Machine-learning estimates for possibly hypothetical materials

According to ML-DFT (r2SCAN), CsMn2As2 (I4/mmm) has an energy of the lowest-lying plasmon of 10.2 eV.